Surrogate-model predictions

Q: What does ML-estimated r²SCAN+rVV10 give for the rutile-structured GeO₂ (100)/AgMg (110) interface (remark: this method failed a lab check: a work of adhesion's change between two substrates)?
A: The W_sep is 1.4 J m⁻².

Task: estimate the ML-estimated r²SCAN+rVV10 result for a Ta₂Ni (211) [I4/mcm]/Pd₃S (001) [Cmcm] stack.
Answer: W_sep 4.28 J m⁻²

Task: estimate the ML-estimated r²SCAN+rVV10 result for a BN (0001) [P6₃/mmc]/Ag₂MoO₄ (110) [Fd-3m] stack.
Answer: W_sep 0.4 J m⁻²

Q: What does ML-estimated r²SCAN+rVV10 give for Fm-3m BaF2(110) on Fm-3m CaSe(100)?
A: The W_sep is 0.66 J m⁻².

Task: estimate the ML-estimated r²SCAN+rVV10 result for an Au (110) [Fm-3m]/Li₂O (111) [Fm-3m] stack (remark: this method failed a lab check: work of separation).
Answer: W_sep 0.8 J m⁻²

Q: What does ML-estimated r²SCAN+rVV10 give for Fm-3m ZrC(100) on Pm-3m PrHg(110)?
A: The W_sep is 1.8 J m⁻².

Q: What does ML-estimated r²SCAN+rVV10 give for Im-3m W(110) on Fm-3m Ag(110)?
A: The W_sep is 2.86 J m⁻².

Task: estimate the ML-estimated r²SCAN+rVV10 result for a ZnCr₂O₄ (111) [Fd-3m]/OsSb₂ (010) [Pnnm] stack.
Answer: W_sep 1.19 J m⁻²

Q: What does ML-estimated r²SCAN+rVV10 give for the La₂SiO₅ (−101)/Rh (111) interface (remark: this method failed a lab check: a work of adhesion's change between two substrates)?
A: The W_sep is 1.4 J m⁻².

Task: estimate the ML-estimated r²SCAN+rVV10 result for a ScB₂ (10-11) [P6/mmm]/NdGa₂ (10-11) [P6/mmm] stack.
Answer: W_sep 2.36 J m⁻²

Q: What does ML-estimated r²SCAN+rVV10 give for a LaPd₃ (110) [Pm-3m]/SrTl (110) [Pm-3m] stack?
A: The W_sep is 2.74 J m⁻².

Q: What does ML-estimated r²SCAN+rVV10 give for P-3m1 SiTe2(0001) on Pmn21 Ag3AsS4(010) (remark: this method failed a lab check: work of separation)?
A: The W_sep is 0.33 J m⁻².

Task: estimate the ML-estimated r²SCAN+rVV10 result for a Cs (110) [Im-3m]/YSi₂ (10-10) [P6/mmm] stack.
Answer: W_sep 0.81 J m⁻²

Q: What does ML-estimated r²SCAN+rVV10 give for a TiAl₃ (101) [I4/mmm]/BaSb₂O₆ (11-20) [P-31m] stack (remark: this method failed a lab check: work of separation)?
A: The W_sep is 3.33 J m⁻².

Q: What does ML-estimated r²SCAN+rVV10 give for a CuMnAs (001) [P4/nmm]/LaS (100) [Fm-3m] stack?
A: The W_sep is 1.67 J m⁻².

Q: What does ML-estimated r²SCAN+rVV10 give for a Ru (10-10) [P6₃/mmc]/CaI₂ (0001) [P-3m1] stack (remark: this method failed a lab check: work of separation)?
A: The W_sep is 0.51 J m⁻².

Task: estimate the ML-estimated r²SCAN+rVV10 result for Fd-3m HfW2(110) on F-43m ErAuSn(110) (remark: this method failed a lab check: work of separation).
Answer: W_sep 3.37 J m⁻²

Q: What does ML-estimated r²SCAN+rVV10 give for a Co (110) [Fm-3m]/W (100) [Pm-3n] stack?
A: The W_sep is 5.29 J m⁻².

Task: estimate the ML-estimated r²SCAN+rVV10 result for a Nb₃Au (100) [Pm-3n]/YN (100) [Fm-3m] stack (remark: this method failed a lab check: work of separation).
Answer: W_sep 2.05 J m⁻²

Task: estimate the ML-estimated r²SCAN+rVV10 result for a LaTe (100) [Fm-3m]/Na₂PtO₂ (001) [Immm] stack (remark: this method failed a lab check: work of separation).
Answer: W_sep 1.21 J m⁻²

Q: What does ML-estimated r²SCAN+rVV10 give for a ScNiBi (110) [F-43m]/PbS (110) [Fm-3m] stack?
A: The W_sep is 1.83 J m⁻².

Task: estimate the ML-estimated r²SCAN+rVV10 result for a Ni₃C (10-14) [R-3c]/LiPd (10-11) [P-6m2] stack.
Answer: W_sep 3 J m⁻²

Q: What does ML-estimated r²SCAN+rVV10 give for P63/mmc LiO(10-10) on Fd-3m ZnGa2O4(111)?
A: The W_sep is 1.64 J m⁻².

Q: What does ML-estimated r²SCAN+rVV10 give for a V₂C (110) [Pbcn]/SiO₂ (100) [I-42d] stack (remark: this method failed a lab check: work of separation)?
A: The W_sep is 3.28 J m⁻².